{"formula": "orthorhombic Li₃P₇", "sg": "P2₁2₁2₁", "case": "Ge_P, in the growth environment that most promotes this defect", "xc": "ML-r2SCAN with HSE06 band edges", "remark": "further charges may be stable", "energy of defect formation with the Fermi level at the gap centre [eV]": 0.55}
{"formula": "triclinic Ba₃La₄AgP₃O₁₇", "sg": "P1", "case": "Mg_La, in the growth environment that most promotes this defect", "xc": "ML-r2SCAN with HSE06 band edges", "remark": "further charges may be stable", "energy of defect formation with the Fermi level at the gap centre [eV]": 0.59}